Estimated by a model fitted to DFT

[ML-r²SCAN+rVV10] LaPt2(100) (Fd-3m)/Ta2Ni(211) (I4/mcm) stack: work of separation = 3.7 J/m²
[ML-r²SCAN+rVV10] Pm-3m ZrRu(110) on Fm-3m CeO2(111) (remark: this method failed a lab check: work of separation): work of separation = 2.7 J/m²
[ML-r²SCAN+rVV10] Co2FeAl(100) (Fm-3m)/TaIr3(111) (Pm-3m) stack: work of separation = 4.7 J/m²
[ML-r²SCAN+rVV10] ZrW2(110) (Fd-3m)/GaN(110) (F-43m) stack (remark: this method failed a lab check: work of separation): work of separation = 3.8 J/m²
[ML-r²SCAN+rVV10] I-42m Cu2WS4(001) on Pnma GdScO3(100): work of separation = 0.4 J/m²
[ML-r²SCAN+rVV10] Fm-3m Au(100) on I4/mcm Co2B(211): work of separation = 3.2 J/m²
[ML-r²SCAN+rVV10] PdAs2(111) (Pa-3)/Cs2HgO2(101) (I4/mmm) stack (remark: this method failed a lab check: work of separation): work of separation = 0.4 J/m²
[ML-r²SCAN+rVV10] P-3m1 PtTe2(0001) on Pm-3m ScRh3(111): work of separation = 2 J/m²
[ML-r²SCAN+rVV10] Pr2O2S(01-11) (P-3m1)/Tb2O2Te(102) (I4/mmm) stack: work of separation = 1.1 J/m²
[ML-r²SCAN+rVV10] TmTl(100) (Pm-3m)/Ni3Sn4(20-1) (C2/m) stack: work of separation = 3 J/m²
[ML-r²SCAN+rVV10] Cmcm CaPtO3(010) on Fm-3m ZrO2(111): work of separation = 1.4 J/m²
[ML-r²SCAN+rVV10] ThSe(100) (Fm-3m)/CsGeI3(11-20) (R3m) stack (remark: this method failed a lab check: work of separation): work of separation = 0.4 J/m²
[ML-r²SCAN+rVV10] BaSnF6(10-10) (R-3)/TlF(100) (Pbcm) stack: work of separation = 0.2 J/m²
[ML-r²SCAN+rVV10] P63/mmc Ta4AlC3(0001) on Fd-3m YIr2(111): work of separation = 4.4 J/m²
[ML-r²SCAN+rVV10] Mo2C(111) with a Sb(0001) overlayer (remark: this method has passed no lab check, and failed one on pairs that react): work of separation = 1.8 J/m²
[ML-r²SCAN+rVV10] Fm-3m NiSi2(111) on P63/mmc TiSe(10-10): work of separation = 1.1 J/m²